Provenance: each value below was estimated by a machine-learned model emulating the named method, and none was calculated or measured. Some random noise has been added.

For the energy of segregation (dopant at the optimal interface site minus dopant in the semiconductor) of the LaSi2/Ge(001) heterointerface hosting substitutional As (remark: an idealized interface), ML-r2SCAN yields -1.3 eV.
For an interstitial Sc atom sitting between the TaSi2 film and the Ge(111) surface (remark: an idealized interface), we find the ML-r2SCAN interface segregation energy (lowest-energy interface site minus semiconductor bulk site) to be -1.7 eV.
The ML-r2SCAN value of the segregation energy (minimum dopant energy over interface sites minus its energy within the semiconductor) for an interstitial Cr atom placed at the Sc3Si5-on-Si(001) interface (remark: an idealized interface) is -1.9 eV.
ML-r2SCAN puts the dopant segregation energy (best interface site relative to the semiconductor interior, negative if the interface is preferred) for the La4Rh3/Si(111) interface with the S_i defect (remark: an idealized interface) at -2.2 eV.
Going by ML-r2SCAN, the segregation energy per atom (most stable interface position minus a position inside the semiconductor) for a single Bi atom replacing Si at the interface of Si(110) with an overlayer of EuSi2 (remark: an idealized interface) should be -2.13 eV.
If ML-r2SCAN is used for an interface between PdCu (relaxed from COD 9008813) and Ge(001) containing a single Fe interstitial (remark: an idealized interface), the resulting segregation energy is -2.6 eV.
System: an interstitial Al atom in the interfacial region of LaGe/Si(111) (remark: an idealized interface); functional: ML-r2SCAN; segregation energy (best interface site versus semiconductor bulk, negative values favour pile-up): -2.65 eV.
The ML-r2SCAN value of the segregation energy for the PtGe2/Si(001) interface with an interstitial Cl atom (remark: an idealized interface) is about -3.2 eV.
Checked the ML-r2SCAN energy of segregation (dopant at the optimal interface site minus dopant in the semiconductor) for amorphous TiO2 on Ge(001) with a single Sc interstitial at the interface (remark: an idealized interface; a learned potential made the glass) and got -6.4 eV.
In this work, the dopant segregation energy for Se at a site normally held by Si at the interface that Si(111) forms with ReSi (relaxed from COD 4124670) (remark: an idealized interface) at the ML-r2SCAN level is -1.3 eV.
With the ML-r2SCAN functional, the segregation energy (minimum dopant energy over interface sites minus its energy within the semiconductor) for an extra Na atom between lattice sites where amorphous Ho2Si2O7 meets Si(001) (remark: an idealized interface; a learned potential made the glass) works out to -4.13 eV.
When Sb occupying one Ge site at the amorphous PrYO3/Ge(001) interface (remark: an idealized interface; a learned potential made the glass) is treated with ML-r2SCAN, the interface segregation energy is -0.40 eV.
With exchange and correlation described by ML-r2SCAN, the best-site segregation energy for substitutional C on the Si site at the interface between CoAl and Si(001) (remark: an idealized interface) is 0.1 eV.
Within ML-r2SCAN, the segregation energy (best interface site versus semiconductor bulk, negative values favour pile-up) for the Hf interstitial at the interface that Si(001) forms with amorphous Lu0.8Ti0.2O1.6 (remark: an idealized interface; a learned potential made the glass) comes to about -2.8 eV.
In ML-r2SCAN, the solute segregation energy (energy with the dopant at its preferred interface site less that with it in the semiconductor) associated with NiGe on Ge(001) with interstitial Co at the interface (remark: an idealized interface) is -1.60 eV.
[ML-r2SCAN] The dopant segregation energy (positive if the dopant prefers the semiconductor interior to every interface site) for an interstitial Zn atom at the interface of SiGe(110) with an overlayer of V3Ge (remark: an idealized interface) is -1.7 eV.
Here the segregation energy (energy change on moving the dopant from inside the semiconductor to its most stable interface site) for As substituting for Si at an interface site in the TaB/Si(110) stack (remark: an idealized interface) is given by ML-r2SCAN as about -0.8 eV.
